Within ML-r²SCAN, La₂Mg₃Zn₃Ge₃ (P6̄2m, No. 189) is found to have an absorption of a small sphere in water (700 to 1350 nm) of 2.23 μm²/μm³.
TiTaP₂ (Imm2, No. 44) was studied in ML-r²SCAN, where its interband ε2 (5 eV) equals 11.9.
RaNiCr₂O₈ (R3̄, No. 148) was studied in ML-r2SCAN+U, where its electron mass (in the ab plane) equals 6.4 m_e.
MnFe₃(PaO₄)₄ (P1̄, No. 2) was studied in ML-r2SCAN+U, where its elastic constant (C12) equals 127 GPa.